Neural-network predictions for materials that may not exist (not first-principles results):

ML-r²SCAN run on Ti4CPt5 [P4/mmm] finished: Poisson ratio (ν) = 0.30
ML-r²SCAN+rVV10 run on tetragonal AsBrZn2 [I-42d, No. 122] finished: elastic modulus = 44 GPa
ML-r²SCAN+rVV10 run on orthorhombic Bi2Mg3N2Sr3 [Fddd, No. 70] finished: density-of-states mass of conduction electrons = 0.3 m₀
ML-r²SCAN run on rhombohedral CaFe16Rh3Sn2 [R-3m, No. 166] finished: interband ε_2 averaged over 800–2500 nm = 46
ML-HSE run on cubic Ac2O6SnZn [Fm-3m, No. 225] finished: predicted band gap with SOC = 4.3 eV
ML-r²SCAN run on hexagonal In3PtY3Zn2 [P-62m, No. 189] finished: imaginary dielectric function ε_2 (interband only) at 1.25 eV = 26
ML-r²SCAN+SOC run on rhombohedral Al2Br8LiTl [R-3, No. 148] finished: k-linear conduction-band spin-splitting coefficient = 0.000 eV Å
ML-r²SCAN run on triclinic AlCo6Ga [P1, No. 1] finished: spin polarisation at the Fermi level = -48 %